Estimates from a network trained on simulations for real and hypothetical materials (not calculations).

Q: What does ML-hybrid DFT (HSE06) give for Sc4Ga2O (P21/m)?
A: The predicted E_g is 0.00 eV.

Q: What does ML-hybrid DFT (HSE06) give for Na4ZrO4 (C2/m)?
A: The predicted E_g is 4.09 eV.

Q: What does ML-HSEsol give for Mg3Be8SnTe12 (P1)?
A: The predicted E_g is 1.15 eV.

Q: What does ML-hybrid DFT (HSE06) give for FrAc2F7 (Cmmm)?
A: The predicted E_g is 7.83 eV.

Task: estimate the ML-HSE06+D3 result for MnPS3Cl (C2/m).
Answer: predicted E_g 3.12 eV

Task: estimate the ML-hybrid DFT (HSE06) result for Cu2FeThTe4 (I-42m).
Answer: predicted E_g 1.21 eV

Task: estimate the ML-hybrid DFT (HSE06) result for La4BiSb2N2 (C2/m).
Answer: predicted E_g 0.00 eV

Task: estimate the ML-hybrid DFT (HSE06) result for (OF2)(AsF5) (Amm2).
Answer: predicted E_g 5.70 eV

Q: What does ML-hybrid DFT (HSE06) give for CaSbO2F (P4/nmm)?
A: The predicted E_g is 1.19 eV.

Q: What does ML-hybrid DFT (HSE06) give for Hf2NpNb2AgS6 (P4/nmm)?
A: The predicted E_g is 0.00 eV.

Q: What does ML-hybrid DFT (HSE06) give for LiSrCuO2 (P-1)?
A: The predicted E_g is 3.40 eV.

Task: estimate the ML-hybrid DFT (HSE06) result for K2Hf2O5 (C2/m).
Answer: predicted E_g 5.49 eV

Q: What does ML-hybrid DFT (HSE06) give for BaNbSbO6 (C2)?
A: The predicted E_g is 4.35 eV.

Task: estimate the ML-hybrid DFT (HSE06) result for NiSn18Ge3I2O30 (P1).
Answer: predicted E_g 2.04 eV

Q: What does ML-hybrid DFT (HSE06) give for Cs2PbF4 (Pca21)?
A: The predicted E_g is 5.09 eV.

Q: What does ML-hybrid DFT (HSE06) give for CaMn2Ga2SiRh2 (C2/c)?
A: The predicted E_g is 0.00 eV.

Q: What does ML-hybrid DFT (HSE06) give for K6Cl5F (C2/m)?
A: The predicted E_g is 6.67 eV.

Task: estimate the ML-hybrid DFT (HSE06) result for ScSnO (Cmc21).
Answer: predicted E_g 0.00 eV

Task: estimate the ML-hybrid DFT (HSE06) result for ZrV3S6 (P6322).
Answer: predicted E_g 0.72 eV

Q: What does ML-DD-RSH-CAM with spin-orbit coupling give for CaBe8Al12C6N10 (P21/c)?
A: The predicted E_g is 2.98 eV.

Task: estimate the ML-HSEsol result for Ca3CdBr8 (P63mc).
Answer: predicted E_g 4.52 eV

Q: What does ML-hybrid DFT (HSE06) give for KGe2TeSe2 (Cmc21)?
A: The predicted E_g is 0.04 eV.

Q: What does ML-hybrid DFT (HSE06) give for ZnAl4As4S (R3m)?
A: The predicted E_g is 2.12 eV.

Task: estimate the ML-hybrid DFT (HSE06) result for Li3Tl3EuCl8 (R-3m).
Answer: predicted E_g 2.50 eV

Q: What does ML-hybrid DFT (HSE06) give for Ca3Ti8Sn4Bi9 (P3)?
A: The predicted E_g is 0.00 eV.

Task: estimate the ML-hybrid DFT (HSE06) result for Na4RaGe2S6 (P43212).
Answer: predicted E_g 3.51 eV

Q: What does ML-hybrid DFT (HSE06) give for V(GaF4)F (C2/c)?
A: The predicted E_g is 3.11 eV.

Task: estimate the ML-hybrid DFT (HSE06) result for MnOs2O6 (P21/m).
Answer: predicted E_g 0.61 eV

Task: estimate the ML-hybrid DFT (HSE06) result for AgCd3InS5 (P1).
Answer: predicted E_g 1.82 eV

Task: estimate the ML-hybrid DFT (HSE06) result for Ba3Mn3O7 (Cc).
Answer: predicted E_g 2.61 eV

Q: What does ML-hybrid DFT (HSE06) give for Li6Cu2ZnGe3 (Imm2)?
A: The predicted E_g is 0.00 eV.

Q: What does ML-evGW0 give for AlHfBO5 (Pm)?
A: The predicted E_g is 7.72 eV.